Rough figures, taken from calculations and perturbed at random.

When H in an interstitial position paired with a F dopant on an O site in cubic yttrium oxide is treated with approximate hybrid DFT (HSE06), the metastable (+1/+2) charge transition level below the CBM is 1.09 eV.
The approximate hybrid DFT (HSE06) result for the metastable (+4/+5) charge transition level below the CBM of a Si antisite on the C site paired with a Ga dopant on a Si site in 4H-silicon carbide (remark: Ga_Si–Si_C(+5) can rearrange into a lower defect; Ga_Si–Si_C(+5) may not be converged; Ga_Si–Si_C can rearrange into a lower defect) is about 2.63 eV.
Question: For F in an interstitial position paired with a C dopant on an O site in monoclinic zirconia (remark: C_O–F_i(0) can rearrange into a lower defect; the host may rearrange around C_O–F_i(0); C_O–F_i can rearrange into a lower defect; the host may rearrange around F_i(0); F_i can rearrange into a lower defect), what is the binding energy of the complex (positive means attraction) for neutral defects in approximate hybrid DFT (HSE06)? Answer: about 3.45 eV.
Density functional theory with approximate hybrid DFT (HSE06) puts the metastable (-2/-1) charge transition level below the CBM for O in an interstitial position in 4H-silicon carbide at about 1.5 eV.
Going by approximate PBE0, the (-1/+1) charge transition level above the VBM for F on O's site in theta-Al2O3 (C2/m) should be about 6.26 eV.
The approximate DFT (r2SCAN) result for the formation energy of a vacancy of Ag migration by the vacancy mechanism in Nb (Im-3m, bcc, on Nb's site, paired with a vacancy of Nb) is 3.1 eV.
The predicted (+3/+5) charge transition level below the CBM for an In vacancy defect paired with a N dopant on a P site in cubic indium phosphide (F-43m) (remark: the host may rearrange around N_P–v_In(+5); N_P–v_In(+3) can rearrange into a lower defect; the host may rearrange around N_P–v_In(+3); N_P–v_In can rearrange into a lower defect; at or just beyond a band edge in HSE06), using approximate hybrid DFT (HSE06), is about 1.16 eV.
The binding energy of the complex (positive means attraction) for As(Si)^+1 + Vac(C)^-1 -> (As(Si)-Vac(C))^0 that approximate DFT (r2SCAN) assigns to a C vacancy defect paired with an As dopant on a Si site in 4H-silicon carbide is about 2.32 eV.
